Estimated by a model fitted to DFT

Q: What does ML-r²SCAN+rVV10 give for orthorhombic BiTi₈O₇(010) grown on rhombohedral Sr₂NI(101̄4) (remark: this method failed a lab check: work of separation)?
A: The work of separation is 0.73 J/m².

Q: What does ML-r²SCAN+rVV10 give for C2/m Pt3Si(10-1) on P-6m2 TaN(11-20)?
A: The work of separation is 3.5 J/m².

Q: What does ML-r²SCAN+rVV10 give for P63/mmc MoS2(0001) on F-43m AlSb(111)B?
A: The work of separation is 0.26 J/m².

Task: estimate the ML-r²SCAN+rVV10 result for orthorhombic Nb₂C(100) grown on tetragonal Ba₂HfS₄(001) (remark: this method failed a lab check: work of separation).
Answer: work of separation 1.95 J/m²

Task: estimate the ML-r²SCAN+rVV10 result for α-Al(110) grown on rhombohedral NaInS₂(101̄4) (remark: this method failed a lab check: work of separation).
Answer: work of separation 0.82 J/m²

Q: What does ML-r²SCAN+rVV10 give for D03 Fe₃Al(110) grown on PbFCl-type NdSF(001) (remark: this method failed a lab check: work of separation)?
A: The work of separation is 1.65 J/m².

Q: What does ML-r²SCAN+rVV10 give for the CuAu(101)/NiGe(111) interface (remark: this method has passed no lab check, and failed one on pairs that react)?
A: The work of separation is 2.33 J/m².

Task: estimate the ML-r²SCAN+rVV10 result for tetragonal Cr₅B₃(001) grown on cubic ZrC(100).
Answer: work of separation 4.52 J/m²

Task: estimate the ML-r²SCAN+rVV10 result for orthorhombic AlO₂H(100) grown on tetragonal Ba₂ZnN₂(110).
Answer: work of separation 0.81 J/m²

Task: estimate the ML-r²SCAN+rVV10 result for Immm Nb3B4(001) on Pnma ZrPtGe(001).
Answer: work of separation 3.96 J/m²

Task: estimate the ML-r²SCAN+rVV10 result for orthorhombic LaRh(010) grown on orthorhombic Sr₂SnS₄(010) (remark: this method failed a lab check: work of separation).
Answer: work of separation 1.09 J/m²

Task: estimate the ML-r²SCAN+rVV10 result for cubic LuPd(110) grown on rhombohedral KNdTe₂(101̄4) (remark: this method failed a lab check: work of separation).
Answer: work of separation 1.05 J/m²

Task: estimate the ML-r²SCAN+rVV10 result for cubic YB₆(111) grown on hexagonal Mg(0001).
Answer: work of separation 1.17 J/m²

Q: What does ML-r²SCAN+rVV10 give for Fm-3m ScSe(100) on I-42m Cu2CdSiTe4(103) (remark: this method failed a lab check: work of separation)?
A: The work of separation is 0.74 J/m².

Q: What does ML-r²SCAN+rVV10 give for orthorhombic CaTi₂O₄(001) grown on orthorhombic V₂C(111)?
A: The work of separation is 2.85 J/m².

Q: What does ML-r²SCAN+rVV10 give for tetragonal Zr₅Te₄(100) grown on cubic FeSi(110) (remark: this method failed a lab check: work of separation)?
A: The work of separation is 1.88 J/m².

Task: estimate the ML-r²SCAN+rVV10 result for P-4m2 AlInP2(112) [zincblende (110)] on Pnma LaScO3(100).
Answer: work of separation 1.64 J/m²

Task: estimate the ML-r²SCAN+rVV10 result for cubic BaSnO₃(110) grown on pyrochlore Gd₂Ti₂O₇(110).
Answer: work of separation 1.64 J/m²

Q: What does ML-r²SCAN+rVV10 give for the Bi(0001)/Si-terminated Ti₃SiC₂(0001) interface (remark: this method has passed no lab check, and failed one on pairs that react)?
A: The work of separation is 0.7 J/m².

Q: What does ML-r²SCAN+rVV10 give for hexagonal Re(101̄1) grown on orthorhombic NbB(001)?
A: The work of separation is 5.7 J/m².

Task: estimate the ML-r²SCAN+rVV10 result for perovskite Ti₃AlN(100) grown on anti-ThCr2Si2-type Gd₂BiO₂(001).
Answer: work of separation 2.23 J/m²

Task: estimate the ML-r²SCAN+rVV10 result for Fm-3m Al(111) on I-42d CuBS2(101) (remark: this method failed a lab check: work of separation).
Answer: work of separation 1.42 J/m²

Q: What does ML-r²SCAN+rVV10 give for tetragonal InBi(001) grown on monoclinic NbAs₂(001)?
A: The work of separation is 1.54 J/m².

Q: What does ML-r²SCAN+rVV10 give for P21/m Ir4Si5(001) on I-42m Zr3GeO8(101) (remark: this method failed a lab check: work of separation)?
A: The work of separation is 2.24 J/m².